Values estimated by a neural network for possibly hypothetical materials

crystal, space group, functional, predicted smallest direct gap [eV]
RbScAs2O7, P212121, ML-r2SCAN, 4.63